Estimates, from a fitted model

Columns: ML-estimated E_g [eV]; ML-estimated enthalpy of formation from the elements [eV/atom]; ML-estimated bulk modulus [GPa]; ML-estimated Debye temperature [K]; ML-estimated thermal conductivity λ [W/(cm K)]
KMgN | 1.84 -0.45 55 439 0.055
Cd4SiS5.7Te0.3 | 2.71 -0.78 48 227 0.013
CeSr3As3 | 0.83 -1.4 48 239 0.013
Na3InN0.6As1.4 | 0.87 -0.41 33 263 0.015
Na2RbI3O9 | 4.27 -1.0 28 243 0.009
tetragonal Ca2Ti0.7Zr0.3O3F2 (P4/nmm) | 3.58 -3.7 90 471 0.023
LiO7Se2V | 2.70 -1.6 39 368 0.017
BaBO2S | 3.75 -2.6 38 246 0.022
Y3SmSe6 | 1.52 -2.1 66 247 0.012
Na1.67Ca1.33CdSb2 | 0.96 -0.71 35 234 0.012
TaKSe2S7 | 1.83 -0.64 18 184 0.011
KTi1.1Mo0.9O6 | 2.90 -2.5 66 402 0.020
La3Ga0.9Lu0.1CuTe7 | 0.92 -1.3 44 194 0.0073
SrMg0.9Ni0.1SbF | 1.20 -2.1 48 283 0.020
Cs9Bi13S24 | 1.31 -0.72 26 164 0.0056
BeAl12Fe3Ni3O25 | 3.16 -2.9 220 762 0.058
SnAlTe | 1.24 -0.37 29 190 0.09
Tl2ZnSiSe4 | 1.80 -0.57 29 161 0.0050
Bi0.8Y0.2VO4 | 2.65 -2.2 80 329 0.015
Cd2GeSb4S10 | 1.90 -0.41 29 209 0.0076
Ag3SbO3 | 2.29 -0.70 43 164 0.0067
CsHf0.09W1.91O6 | 3.07 -2.3 90 290 0.020
Mn2BaSnS4 | 1.83 -1.2 45 255 0.010
N2H8ZnCl4 | 5.72 -0.80 18 282 0.011